Surrogate-model predictions

{"formula": "GeO2", "case": "+3 state of Br substituting O and migrating via a O vacancy, α-quartz", "xc": "surrogate r2SCAN", "energy barrier for diffusion (excluding formation) [eV]": 2.67}
{"formula": "C", "sg": "Fd-3m", "case": "Mo migration by the interstitial mechanism, diamond-cubic, charge +1", "xc": "ML-estimated r2SCAN", "migration barrier [eV]": 2.72}
{"formula": "rutile TiO2", "case": "interstitially diffusing Sb, q = -1", "xc": "ML-HSE06", "migration barrier [eV]": 1.15}
{"formula": "YF3", "sg": "Pnma", "case": "N interstitial carrying total charge -1, orthorhombic", "xc": "ML-HSE06", "migration enthalpy [eV]": 0.83}
{"formula": "Hf0.5Zr0.5O2 in hafnia's polar orthorhombic form, with Hf and Zr in alternate (001) planes", "case": "Cd on interstitial sites [0]", "xc": "surrogate r2SCAN", "migration barrier [eV]": 1.46}
{"formula": "GaSb", "case": "-2 state of P_Ga bound to a nearest-neighbour Ga vacancy, zinc-blende", "xc": "ML-estimated r2SCAN", "energy barrier for diffusion (excluding formation) [eV]": 1.9}
{"formula": "ZrO2", "sg": "P21/c", "case": "interstitial Ta diffusion, monoclinic, charge +3", "xc": "estimated HSE06", "long-range migration barrier [eV]": 2.43}
{"formula": "Ge", "case": "Te_Ge with a neighbouring V_Ge [0], diamond-cubic", "xc": "ML-predicted HSE06", "migration enthalpy [eV]": 1.27}
{"formula": "θ-Al2O3", "case": "interstitial As atoms in the 0 charge state", "xc": "ML-r2SCAN", "migration enthalpy [eV]": 0.23}
{"formula": "GaP", "sg": "F-43m", "case": "migration of interstitial Ni, zinc-blende, charge +2", "xc": "ML-r2SCAN", "migration enthalpy [eV]": 0.85}
{"formula": "BeO", "case": "Te(i) [0], wurtzite", "xc": "ML-predicted HSE06", "migration barrier [eV]": 1.46}
{"formula": "zinc-blende ZnTe", "case": "mobile interstitial Fe, q = +2", "xc": "ML-predicted HSE06", "migration barrier [eV]": 0.69}
{"formula": "La2O3", "sg": "P-3m1", "case": "I on the O site paired with a O vacancy carrying total charge +3, hexagonal", "xc": "ML-r2SCAN", "migration energy [eV]": 1.95}
{"formula": "Si2N2O", "sg": "Cmc21", "case": "migration of the vanadium interstitial, orthorhombic, charge state +1", "xc": "ML-HSE", "migration barrier [eV]": 0.5}
{"formula": "bcc Nb", "case": "Zn_Nb bound to a nearest-neighbour Nb vacancy", "xc": "ML-estimated r2SCAN", "diffusion barrier [eV]": 0.97}
{"formula": "Si", "sg": "Fd-3m", "case": "migration of interstitial zirconium, diamond-cubic, charge +4", "xc": "surrogate r2SCAN", "migration barrier [eV]": 1.61}